Surrogate-model predictions.

At the ML-r2SCAN level, Ag₄Sc₃YSe₆S₂ (space group P2₁/c) shows a mh* of 0.57 m_e.
At the ML-r2SCAN+rVV10 level, Ta₂CdRb₂O₆ (space group P2₁/c) shows a mh* of 0.74 m_e.
According to ML-r2SCAN, LuGa(BO3)2 (space group P21) has a mh* of 5.1 m_e.
At the ML-r2SCAN+rVV10 level, Hf3Se2S4 (space group P3m1) shows a mh* of 0.63 m_e.
According to ML-r2SCAN, BaGeN₂ (space group I4̄2d) has a mh* of 1.18 m_e.
According to ML-r2SCAN+U, Mn₃Ta₂Li₁₂Sr₄O₁₉ (space group P1̄) has a mh* of 13.5 m_e.
At the ML-r2SCAN level, CsPOS₂ (space group Immm) shows a mh* of 2.27 m_e.
According to ML-r2SCAN, Lu2Cu(SO4)2(TeO3)2 (space group P-1) has a mh* of 21.7 m_e.
According to ML-r2SCAN+rVV10, Ru₃Zr₂Sb₂ (space group R3m) has a mh* of 0.37 m_e.
At the ML-r2SCAN level, LiVF4 (space group P21/c) shows a mh* of 19.2 m_e.
At the ML-r2SCAN+rVV10 level, Mg₂Ba₂P₂O (space group P31m) shows a mh* of 0.98 m_e.
At the ML-r2SCAN+U level, VGe₆O₁₂ (space group Cm) shows a mh* of 17.0 m_e.
According to ML-r2SCAN+rVV10, NF₃·3HF (space group R3̄) has a mh* of 23.1 m_e.
At the ML-r2SCAN level, BiZn₄Mg₂Sb₃Te₁₂ (space group I2₁3) shows a mh* of 0.72 m_e.
According to ML-r2SCAN+U, RuCuSrO₆ (space group C2) has a mh* of 7.9 m_e.
At the ML-HSE06 with spin-orbit coupling where it matters, averaged at 300 K, over all directions level, BiLi₂Te₃ (space group P1̄) shows a ⟨mh*⟩ (HSE06) of 0.47 m_e.
At the ML-r2SCAN+rVV10 level, Cd₂SrK₂S₄ (space group C2/m) shows a mh* of 1.29 m_e.
At the ML-r2SCAN+rVV10 level, KHF (space group C2/m) shows a mh* of 6.7 m_e.
At the ML-r2SCAN+rVV10 level, C₁₀H₈GaTa₄O₂ (space group P1̄) shows a mh* of 4.1 m_e.
At the ML-r2SCAN+U level, BaCuO₂ (barium cuprate) (space group C2/m) shows a mh* of 3.2 m_e.
According to ML-r2SCAN, Np₂Rb₁₇Po₃Cl₂₁F₂₀ (space group P1̄) has a mh* of 29.3 m_e.
At the ML-r2SCAN level, Ag₃Mg₂CaF₉ (space group Imma) shows a mh* of 15.7 m_e.
At the ML-r2SCAN+rVV10 level, CuIn₃Be₃NaCl₁₂ (space group P1̄) shows a mh* of 7.7 m_e.
At the ML-r2SCAN level, SiB₄O₈ (space group Pmn2₁) shows a mh* of 4.3 m_e.
At the ML-r2SCAN level, KSbP₂O₈ (space group P1̄) shows a mh* of 5.8 m_e.
According to ML-r2SCAN+rVV10, RbCsH₂Cl₄ (space group R3̄m) has a mh* of 3.5 m_e.
At the ML-r2SCAN+rVV10 level, Br₆H₆Cl₂MgN₄ (space group P2₁) shows a mh* of 2.93 m_e.
According to ML-r2SCAN+rVV10, Sr6Sb2AsP (space group P21/c) has a mh* of 1.89 m_e.
At the ML-r2SCAN+rVV10 level, Ba₂GeSb₄S₁₀ (space group Pbcn) shows a mh* of 1.53 m_e.
According to ML-r2SCAN+U+rVV10, V₃SeBr₇ (space group Cm) has a mh* of 5.6 m_e.
At the ML-r2SCAN+rVV10 level, K2RbScBr6 (space group P21/c) shows a mh* of 14.0 m_e.
At the ML-r2SCAN level, KBa3(CN2)(N3)F4 (space group Cmme) shows a mh* of 2.77 m_e.